However they are worded, all statements below give machine-learned estimates of the named method's results, not calculations or measurements. Some random noise has been added.

In ML-estimated r²SCAN, the segregation energy (negative when the best interface site is more stable than a site inside the semiconductor) associated with the niobium interstitial in the interfacial region of Ta/Si(110) (remark: an idealized interface) is -2.4 eV.
The predicted dopant segregation energy for interstitial fluorine at the junction of ZrCr2 (relaxed from COD 1524738) and Si(100) (remark: an idealized interface), using ML-estimated r²SCAN, is -1.4 eV.
The ML-estimated r²SCAN result for the segregation energy (dopant energy at the best interface site minus that inside the semiconductor) of an extra nickel atom between lattice sites at the interface of NiGa on Si(111) (remark: an idealized interface) is -1.2 eV.
Within ML-estimated r²SCAN, the segregation energy (negative when the best interface site is more stable than a site inside the semiconductor) for one vanadium atom in an interstitial position at the boundary between Si(110) and a film of YPt2 (remark: an idealized interface) comes to about -2.61 eV.
The table lists the ML-estimated r²SCAN segregation energy (minimum dopant energy over interface sites minus its energy within the semiconductor) for substitutional indium at an interface site in the Gd3Si5 (AlB2 type with ordered vacancies)/Ge(111) stack (remark: an idealized interface) as -0.64 eV.
The best-site segregation energy (interface minus semiconductor interior) that ML-estimated r²SCAN assigns to vanadium at an interstitial site at the plane of contact between NiGe and SiGe(110) (remark: an idealized interface) is -1.9 eV.
Note on La3In (relaxed from COD 1538828) on Si(100) with a single antimony atom replacing Si at the interface (remark: an idealized interface): minimum segregation energy (interface minus semiconductor interior, at the most favourable site) with ML-estimated r²SCAN is about -1.21 eV.
Within the ML-estimated r²SCAN approximation, the segregation energy per dopant atom for nitrogen at a site normally held by Si where SiO1.22N0.52 meets Si(100) (remark: an idealized interface; a learned potential made the glass) takes the value -1.77 eV.
The table lists the ML-estimated r²SCAN interface segregation energy for one cobalt atom in an interstitial position at the plane of contact between Sc3Si5 and SiGe(110) (remark: an idealized interface) as about -2.72 eV.
The ML-estimated r²SCAN data give the segregation energy (final minus initial energy as the dopant leaves the semiconductor interior for the best interface site) for a single sulfur interstitial at an interface site in the Hf5Ge3/SiGe(100) stack (remark: an idealized interface) as -3.6 eV.
Note on an interface between Hf0.6Mg0.4O1.6 and Si(100) containing the selenium-on-Si substitution (remark: an idealized interface; a learned potential made the glass): interface segregation energy with ML-estimated r²SCAN is -0.98 eV.
The ML-estimated r²SCAN data give the minimum segregation energy (interface minus semiconductor interior, at the most favourable site) for zinc on the Si sublattice at the interface that Si(100) forms with Zr5Ge3 (Mn5Si3 type) (remark: an idealized interface) as -1.9 eV.
With ML-estimated r²SCAN, the interface segregation energy (referenced to the dopant inside the semiconductor, negative if the best interface site attracts it) for the Mg/SiGe(100) interface with selenium substituting for Si (remark: an idealized interface) is -4.81 eV.
